Learned estimates of DFT results for known or invented materials.

Within ML-r2SCAN, Gd6MoO12 (R-3, no. 148) is found to have a μ0M of 0.003 T.
Within ML-r2SCAN, Mn5Ni4Sn8Sb2 (P21/c, no. 14) is found to have a μ0M of 0.091 T.